Compound	Space group	Case	Theory	Result
Bi2KS	Cmcm	-	ML-r²SCAN	plasma frequency 4.96 eV
Ti7ZrN8	Fm-3m	one titanium and one zirconium atom with their lattice sites swapped, charge: 0	ML-r²SCAN	energy to exchange two nearby atoms -0.18 eV